Surrogate-model predictions

Calculations on Fm-3m Cu(110) on P4/nmm Ba2OTe(001) with ML-r2SCAN+rVV10 (remark: this method failed a lab check: work of separation) yield an interface separation energy of 0.82 J m⁻².